* In3AsSe6 (P-1), hydrogen interstitial: an ML model of the study of a defect (r²SCAN+rVV10, against HSE06's band edges) (remark: further charges may be stable) defect formation energy at mid-gap under the most favorable growth conditions 1.03 eV
* Zn2GaO2N (Cmc21), interstitial Ni: an ML model of the study of a defect (r²SCAN, against HSE06's band edges) (remark: further charges may be stable) defect formation energy at mid-gap under the most favorable growth conditions 3.21 eV
* La3IrO6 (R-3), oxygen-site nitrogen: an ML model of the study of a defect (r²SCAN, against HSE06's band edges) (remark: further charges may be stable) defect formation energy at mid-gap under the most favorable growth conditions 2.58 eV
* Ca3ZnSe3O (P43), Ca on Zn's site, in the growth that favours it most: ML-r²SCAN with HSE06 band edges (remark: further charges may be stable) midgap formation energy 1.30 eV